# Machine-learning estimates for known or invented materials (not simulated directly)

According to ML-r²SCAN, Sm2TiCo4As4 (space group No. 6) has a rms Fermi velocity of 1.57 ×10⁵ m/s. According to ML-r²SCAN, Ca3Sn (space group No. 221) has a states at Fermi level with spin-orbit coupling of 0.092 per eV per atom.